Mn2CP in #53 by ML-r2SCAN meta-GGA → bulk modulus 140 GPa
Sc2RhPt9 in F222 by ML-r2SCAN meta-GGA → bulk modulus 230 GPa
ZnCoSiO4 in Pnma by ML-r2SCAN+U → bulk modulus 145 GPa
Y9Ti3In12Se25 in #174 by ML-r2SCAN+rVV10 → bulk modulus 44 GPa
CaFeSn in C2/m by ML-r2SCAN meta-GGA → bulk modulus 53 GPa
CdFe3TeMoO9 in Cc by ML-r2SCAN+U → bulk modulus 92 GPa
NaMo2O5 in #2 by ML-r2SCAN+rVV10 → bulk modulus 111 GPa
zincblende Sn0.5Ge0.5 by ML-r2SCAN meta-GGA → bulk modulus 55 GPa
Mg3BiAs2P in P3m1 by ML-r2SCAN+rVV10 → bulk modulus 54 GPa
ordered Ba0.5Sr0.5Y2O4 in #26 by ML-r2SCAN meta-GGA → bulk modulus 125 GPa
TiCe5Mg4 in #123 by ML-r2SCAN meta-GGA → bulk modulus 37 GPa
PbEuY3Ge3O13 in #122 by ML-r2SCAN meta-GGA → bulk modulus 138 GPa
Y4AuP in P4/mmm by ML-r2SCAN meta-GGA → bulk modulus 68 GPa
Y3InRh8 in #160 by ML-r2SCAN meta-GGA → bulk modulus 172 GPa
EuCuAs in P63/mmc by ML-r2SCAN+rVV10 → bulk modulus 72 GPa
Y3NS3 in #62 by ML-r2SCAN meta-GGA → bulk modulus 74 GPa
Zr2ReTc in #123 by ML-r2SCAN meta-GGA → bulk modulus 191 GPa
Mg15Ga15Pd2Pt3 in P1 by ML-r2SCAN meta-GGA → bulk modulus 72 GPa
ordered SrHf1.5Zr0.5F10 in #15 by ML-r2SCAN meta-GGA → bulk modulus 61 GPa
Ni13Pd2Al4Sn in P4/m by ML-r2SCAN meta-GGA → bulk modulus 196 GPa
Gd3Mn7CuPt3W3 in #187 by ML-r2SCAN meta-GGA → bulk modulus 124 GPa
YNbON2 in #2 by ML-r2SCAN meta-GGA → bulk modulus 182 GPa
CoPt3Cu in #160 by ML-r2SCAN meta-GGA → bulk modulus 230 GPa
La11Mg9Co4 in #65 by ML-r2SCAN meta-GGA → bulk modulus 36 GPa
CsAlSiSe4 in #12 by ML-r2SCAN+rVV10 → bulk modulus 16 GPa
Mg8Ga6Te7Se10 in #26 by ML-r2SCAN meta-GGA → bulk modulus 36 GPa
In2FeAl8 in #123 by ML-r2SCAN meta-GGA → bulk modulus 79 GPa
La2Ti3O9 in #12 by ML-DFT-LDA → bulk modulus 198 GPa
CaZn2Sn in #123 by ML-r2SCAN meta-GGA → bulk modulus 50 GPa
Sr2CuF6 in #64 by ML-r2SCAN+U → bulk modulus 73 GPa
W3CrB4 in #25 by ML-r2SCAN meta-GGA → bulk modulus 325 GPa
Al7Ga2SnSbO18 in #2 by ML-r2SCAN meta-GGA → bulk modulus 197 GPa